# Estimates from a network trained on simulations for real and hypothetical materials (not simulated directly)

At the ML-r²SCAN level, CaLu<sub>5</sub>Sc<sub>5</sub>SiO<sub>18</sub>(0001) [P-3m1] shows an average surface stress (f<sub>xx</sub> + f<sub>yy</sub>)/2 (positive in tension) of 2.0 N/m.

According to ML-r²SCAN, the (110) surface of V6InSi6C4N [C222] has an average surface stress (f<sub>xx</sub> + f<sub>yy</sub>)/2 (positive in tension) of 1.5 N/m.

According to ML-r²SCAN+rVV10, the (110) surface of GeO2 [Ibam] has an average surface stress (f<sub>xx</sub> + f<sub>yy</sub>)/2 (positive in tension) of 0.2 N/m.

At the ML-r²SCAN level, the (01-15) surface of NiTe [R3m] shows an average surface stress (f<sub>xx</sub> + f<sub>yy</sub>)/2 (positive in tension) of 1.1 N/m.

According to ML-r²SCAN, RbH<sub>2</sub>AsO<sub>3</sub>Se(11-3) [Cm] has an average surface stress (f<sub>xx</sub> + f<sub>yy</sub>)/2 (positive in tension) of 0.1 N/m.

At the ML-r²SCAN+rVV10 level, Sr<sub>3</sub>Er<sub>2</sub>Te<sub>3</sub>S<sub>4</sub>(210) [Fm-3m] shows an average surface stress (f<sub>xx</sub> + f<sub>yy</sub>)/2 (positive in tension) of 0.6 N/m.

At the ML-r²SCAN level, InAsSe(31-1) [C2/m] shows an average surface stress (f<sub>xx</sub> + f<sub>yy</sub>)/2 (positive in tension) of 0.2 N/m.

According to ML-r²SCAN, the (101) face of BiBaO(AsO<sub>4</sub>) [P-1] has an average surface stress (f<sub>xx</sub> + f<sub>yy</sub>)/2 (positive in tension) of 0.2 N/m.

At the ML-r²SCAN+rVV10 level, BaSrAg<sub>2</sub>Sb<sub>2</sub>(10-10) [P-3m1] shows an average surface stress (f<sub>xx</sub> + f<sub>yy</sub>)/2 (positive in tension) of -0.2 N/m.

According to ML-r²SCAN+U, Ca<sub>3</sub>Ni<sub>2</sub>O<sub>6</sub>(11-20) [R-3c] has an average surface stress (f<sub>xx</sub> + f<sub>yy</sub>)/2 (positive in tension) of 1.3 N/m.

At the ML-r²SCAN level, the (103) surface of LaMgSn [I4/mmm] shows an average surface stress (f<sub>xx</sub> + f<sub>yy</sub>)/2 (positive in tension) of 0.6 N/m.

According to ML-r²SCAN, TlCu<sub>6</sub>S<sub>4</sub>(102) [I4/mmm] has an average surface stress (f<sub>xx</sub> + f<sub>yy</sub>)/2 (positive in tension) of 0.0 N/m.

According to ML-r²SCAN, CaTi<sub>4</sub>S<sub>8</sub>(20-5) [C2/m] has an average surface stress (f<sub>xx</sub> + f<sub>yy</sub>)/2 (positive in tension) of 0.5 N/m.

According to ML-r²SCAN, Nb<sub>2</sub>Ga(001) [P4<sub>2</sub>/mnm] has an average surface stress (f<sub>xx</sub> + f<sub>yy</sub>)/2 (positive in tension) of 2.3 N/m.

According to ML-r²SCAN, Y<sub>2</sub>Ca(211) [I4/mcm] has an average surface stress (f<sub>xx</sub> + f<sub>yy</sub>)/2 (positive in tension) of 0.4 N/m.

At the ML-r²SCAN level, TaCoB<sub>3</sub>(021) [Cmcm] shows an average surface stress (f<sub>xx</sub> + f<sub>yy</sub>)/2 (positive in tension) of 4.5 N/m.